crystal & symmetry & method & remark & result \\
\hline
ZnPtS₂ & P4₂/mmc & ML-r²SCAN+rVV10 & - & m_e* 0.4 m0 \\
Li₂GdCr₂BiMo₂O₁₆ & P2₁/m & ML-HSE & - & optical permittivity ε_opt 3.8 \\
α-FeSi2 on AlGaAs2(110) & - & ML-r²SCAN & - & interface energy E_int 1.8 J m⁻² \\
K₃Na₂NpO₆ & C2/m & ML-r²SCAN & - & electronic part of the relative permittivity at the r²SCAN level 3.2 \\
P3121 Te(10-10) on Pnma ScAlO3(110) & - & ML-r²SCAN+rVV10 with HSE06 band edges & - & valence band offset (Te relative to ScAlO₃) 2.9 eV \\
junction between AlGaAs (56.25% Al) and GaP grown on GaP(001) & - & ML-HSE06 + SOC & this method failed a lab check & valence band offset (Al₀.₅₆₂₅Ga₀.₄₃₇₅As relative to GaP) 0.4 eV \\
R-3 CaMgC2O6(10-14) on R-3m Ba2PCl(01-12) & - & ML-r²SCAN+rVV10 & this method failed a lab check & ideal work of separation 0.5 J m⁻² \\
NbCoMnAl & F4̄3m & ML-r²SCAN & - & bulk modulus K 215 GPa \\